# ML estimates for possibly hypothetical materials

Calculations on ZrTiNbV (#216) with ML-DFT-r2SCAN yield a R at λ = 633 nm of 50.9 %.

With ML-DFT-r2SCAN, we obtain for ordered Hf<sub>0.5</sub>Zr<sub>0.5</sub>VAs (#107) a R at λ = 633 nm of 54.5 %.

With ML-DFT-r2SCAN, we obtain for Sc<sub>3</sub>Al<sub>2</sub>Si<sub>3</sub> (#187) a R at λ = 633 nm of 52.9 %.

With ML-DFT-r2SCAN, we obtain for SrPd<sub>4</sub>Te<sub>2</sub> (#136) a R at λ = 633 nm of 50.9 %.

With ML-DFT-r2SCAN, we obtain for Pd<sub>4</sub>Au<sub>4</sub>Zn (#225) a R at λ = 633 nm of 62.4 %.

Calculations on TeScPd<sub>2</sub>Cu (#160) with ML-DFT-r2SCAN yield a R at λ = 633 nm of 42.5 %.

With ML-DFT-r2SCAN, we obtain for La<sub>2</sub>Co<sub>4</sub>Sn<sub>3</sub>Sb (#115) a R at λ = 633 nm of 47.6 %.

Calculations on Ir2NbMoB4 (Amm2) with ML-DFT-r2SCAN yield a R at λ = 633 nm of 56.4 %.

Calculations on InPt4Ga2Al (R-3m) with ML-DFT-r2SCAN yield a R at λ = 633 nm of 62.0 %.

Calculations on Si<sub>2</sub>SnV<sub>3</sub> (#6) with ML-r2SCAN+rVV10 yield a R at λ = 633 nm of 50.2 %.

With ML-DFT-r2SCAN, we obtain for Ti<sub>3</sub>Co<sub>2</sub>SnTe<sub>4</sub>S<sub>6</sub> (#8) a R at λ = 633 nm of 38.8 %.

With ML-DFT-r2SCAN, we obtain for Ba<sub>6</sub>PtZnIn (#149) a R at λ = 633 nm of 57.9 %.

With ML-DFT-r2SCAN, we obtain for Nb<sub>3</sub>Sn (#123) a R at λ = 633 nm of 57.0 %.

With ML-r2SCAN+U, we obtain for DyNi10PtO16 (P4mm) a R at λ = 633 nm of 25.3 %.

With ML-DFT-r2SCAN, we obtain for Ge2RhPd6 (C2/m) a R at λ = 633 nm of 61.7 %.

With ML-DFT-r2SCAN, we obtain for CaSn<sub>3</sub>Au<sub>4</sub> (#38) a R at λ = 633 nm of 70.8 %.

With ML-DFT-r2SCAN, we obtain for CaHfMg2 (P4/mmm) a R at λ = 633 nm of 58.6 %.

With ML-DFT-r2SCAN, we obtain for Y<sub>3</sub>RhC<sub>3</sub> (#162) a R at λ = 633 nm of 42.6 %.

With ML-DFT-r2SCAN, we obtain for Y<sub>4</sub>GaC<sub>2</sub>Bi (#187) a R at λ = 633 nm of 52.2 %.

Calculations on Sr<sub>7</sub>La<sub>14</sub>UGa<sub>12</sub>Pd (#123) with ML-DFT-r2SCAN yield a R at λ = 633 nm of 58.6 %.

With ML-DFT-r2SCAN, we obtain for NiCuIn<sub>4</sub> (#12) a R at λ = 633 nm of 69.4 %.

With ML-DFT-r2SCAN, we obtain for TiMoNi<sub>6</sub> (#123) a R at λ = 633 nm of 65.7 %.

With ML-DFT-r2SCAN, we obtain for Mg<sub>3</sub>Ag<sub>3</sub>Ga<sub>8</sub> (#71) a R at λ = 633 nm of 69.4 %.

Calculations on Ta<sub>2</sub>NbRh (#131) with ML-DFT-r2SCAN yield a R at λ = 633 nm of 65.2 %.

Calculations on Ta<sub>6</sub>NiSbSe<sub>16</sub> (#225) with ML-DFT-r2SCAN yield a R at λ = 633 nm of 36.7 %.

Calculations on W<sub>2</sub>Au<sub>5</sub>GaB<sub>2</sub> (#127) with ML-DFT-r2SCAN yield a R at λ = 633 nm of 58.2 %.

Calculations on Zr<sub>5</sub>CTe<sub>3</sub> (#65) with ML-DFT-r2SCAN yield a R at λ = 633 nm of 48.0 %.

With ML-DFT-r2SCAN, we obtain for YHo2Ag3Au12 (Cmmm) a R at λ = 633 nm of 67.5 %.

Calculations on Hf7Zr4In4N3 (R-3m) with ML-DFT-r2SCAN yield a R at λ = 633 nm of 52.4 %.

Calculations on Ba<sub>10</sub>Al<sub>2</sub>ZnAg<sub>7</sub> (#51) with ML-DFT-r2SCAN yield a R at λ = 633 nm of 43.2 %.

With ML-DFT-r2SCAN, we obtain for Y<sub>2</sub>Pd<sub>2</sub>Cu<sub>15</sub> (#166) a R at λ = 633 nm of 63.9 %.

Calculations on GaAg<sub>20</sub>W<sub>3</sub> (#13) with ML-DFT-r2SCAN yield a R at λ = 633 nm of 71.8 %.